Q: What does ML-r²SCAN give for Y₄SbTe₃ (space group Pm-3m, no. 221)?
A: The resistivity at 300 K is 33.5 μΩ cm.

Q: What does ML-PBEsol + spin-orbit coupling give for YPt₂B₂Sr (space group I4/mmm, no. 139)?
A: The resistivity at 300 K is 37.8 μΩ cm.

Q: What does ML-PBEsol + spin-orbit coupling give for BaRh₂Sn₂ (space group I4/mmm, no. 139)?
A: The resistivity at 300 K is 24.5 μΩ cm.

Task: estimate the ML-PBEsol + spin-orbit coupling result for Nb₃As₄PdPt₁₀ (space group Pmm2, no. 25).
Answer: resistivity at 300 K 63 μΩ cm

Task: estimate the ML-r²SCAN result for CaAl (space group P4/mmm, no. 123).
Answer: resistivity at 300 K 14.9 μΩ cm

Task: estimate the ML-PBEsol + spin-orbit coupling result for Ir2Sn3 (space group P63/mmc).
Answer: resistivity at 300 K 21.1 μΩ cm

Q: What does ML-r²SCAN give for Lu₄InN₃ (space group P6₃/mmc, no. 194)?
A: The resistivity at 300 K is 19.9 μΩ cm.

Task: estimate the ML-r²SCAN result for CsPdGa₂ (space group R-3m, no. 166).
Answer: resistivity at 300 K 31.0 μΩ cm

Task: estimate the ML-r²SCAN result for La₇Pd₃ (space group P6₃mc, no. 186).
Answer: resistivity at 300 K 310 μΩ cm

Task: estimate the ML-r²SCAN result for NpHg (space group Pm-3m).
Answer: resistivity at 300 K 44.1 μΩ cm

Task: estimate the ML-PBEsol result for Zr₁₂Ru₃Se₂N₄ (space group Cmmm, no. 65).
Answer: resistivity at 300 K 73 μΩ cm

Task: estimate the ML-r²SCAN result for NaSr₄Cd₃ (space group Pc, no. 7).
Answer: resistivity at 300 K 52 μΩ cm

Q: What does ML-PBEsol give for La₂Co₂Ge (space group C2/c, no. 15)?
A: The resistivity at 300 K is 178 μΩ cm.

Task: estimate the ML-r²SCAN result for Sc₁₂Zn₉Rh₃C₄ (space group Pmn2₁, no. 31).
Answer: resistivity at 300 K 121 μΩ cm

Q: What does ML-PBEsol + spin-orbit coupling give for Sr₁₃SiIr₃Pt₂ (space group P2₁3, no. 198)?
A: The resistivity at 300 K is 111 μΩ cm.

Task: estimate the ML-r²SCAN result for Ba₂Pd₅Si₄ (space group C2/m, no. 12).
Answer: resistivity at 300 K 77 μΩ cm

Task: estimate the ML-r²SCAN result for YP (space group Fm-3m).
Answer: resistivity at 300 K 27.8 μΩ cm

Q: What does ML-r²SCAN give for Pd₄Sb₃Te₅ (space group R3, no. 146)?
A: The resistivity at 300 K is 41.9 μΩ cm.

Q: What does ML-r²SCAN give for Y₂Ni (space group I4/mmm, no. 139)?
A: The resistivity at 300 K is 44.1 μΩ cm.

Task: estimate the ML-r²SCAN result for CaCuSi (space group P213).
Answer: resistivity at 300 K 45.3 μΩ cm

Q: What does ML-r²SCAN give for Zr₈AlO₄ (space group C2/m, no. 12)?
A: The resistivity at 300 K is 114 μΩ cm.

Q: What does ML-PBEsol + spin-orbit coupling give for Ba₆Sr (space group R-3m, no. 166)?
A: The resistivity at 300 K is 73 μΩ cm.

Q: What does ML-r²SCAN give for Tb₄Ir₇Ge₆ (space group Im-3m, no. 229)?
A: The resistivity at 300 K is 46.2 μΩ cm.

Q: What does ML-r²SCAN give for Hf₂CSe MAX phase?
A: The resistivity at 300 K is 17.2 μΩ cm.

Q: What does ML-r²SCAN give for ErNi₆Se₄ (space group P-6m2, no. 187)?
A: The resistivity at 300 K is 75 μΩ cm.

Q: What does ML-r²SCAN give for YbZnP (space group Pnma)?
A: The resistivity at 300 K is 41.6 μΩ cm.

Task: estimate the ML-r²SCAN result for WCo3 (space group P2/m).
Answer: resistivity at 300 K 31.8 μΩ cm

Q: What does ML-PBEsol give for CaZn₂Si₂ (space group P4/nmm, no. 129)?
A: The resistivity at 300 K is 16.4 μΩ cm.

Task: estimate the ML-r²SCAN result for Si4Sn7Ge6 (space group Im-3m).
Answer: resistivity at 300 K 47 μΩ cm

Q: What does ML-r²SCAN give for Ca₄TiNb₂Zn (space group C2/m, no. 12)?
A: The resistivity at 300 K is 77 μΩ cm.

Q: What does ML-r²SCAN give for Dy3Ta5Al3Pt2Au3 (space group P1)?
A: The resistivity at 300 K is 96 μΩ cm.

Task: estimate the ML-r²SCAN result for YLu₂Al₄SiC (space group P4/mbm, no. 127).
Answer: resistivity at 300 K 37.5 μΩ cm